Estimates for ideal, clean interfaces

Calculations on a film of Pm3̄m Ni₃Si(100) on I4/mcm CuAl₂(101) with ML-r²SCAN+rVV10 yield an interface separation energy of 4.3 J m-2.
With ML-r²SCAN+rVV10, we obtain for a film of Cmcm LaRh(010) on Pm3̄m MgAu(110) an interface separation energy of 1.6 J m-2.
Calculations on a film of Pbcn W₂C(010) on I4/mcm CoSn₂(110) with ML-r²SCAN+rVV10 yield an interface separation energy of 3.2 J m-2.
With ML-r²SCAN+rVV10, we obtain for a film of P6₃22 Ni₃N(112̄1) on Pm3̄m BaSnO₃(110) (remark: this method failed a lab check: work of separation) an interface separation energy of 1.8 J m-2.
Calculations on Fd-3m SrPd2(100) on Pm-3m LaMg(110) with ML-r²SCAN+rVV10 yield an interface separation energy of 2.3 J m-2.
With ML-r²SCAN+rVV10, we obtain for a film of I4̄2d CuGaSe₂(110) on Fm3̄m Rb₂Se(110) an interface separation energy of 0.7 J m-2.
Calculations on CuPd(110) on Si3N4(10−10) (α-silicon nitride structure) with ML-r²SCAN+rVV10 (remark: this method failed its lab check) yield a work of interfacial separation per unit area of 2.3 J m-2.
Calculations on a film of Cmcm ZrGe₂(010) on Fm3̄m PbTe(110) with ML-r²SCAN+rVV10 (remark: this method failed a lab check: work of separation) yield an interface separation energy of 1.2 J m-2.
Calculations on a film of Fm3̄m Pt(111) on Pm3̄m BaSnO₃(110) with ML-r²SCAN+rVV10 (remark: this method failed a lab check: work of separation) yield an interface separation energy of 1.6 J m-2.
Calculations on a film of Fm3̄m LaH₂(110) on P4₁2₁2 SiO₂(100) with ML-r²SCAN+rVV10 (remark: this method failed a lab check: work of separation) yield an interface separation energy of 2.6 J m-2.
Calculations on a film of Fm3̄m HoS(100) on Immm Li₂PdO₂(001) with ML-r²SCAN+rVV10 (remark: this method failed a lab check: work of separation) yield an interface separation energy of 1.5 J m-2.
With ML-r²SCAN+rVV10, we obtain for a film of I4/mmm TaNi₂(112) on Pm3̄m Sr₃BiN(110) (remark: this method failed a lab check: work of separation) an interface separation energy of 2.9 J m-2.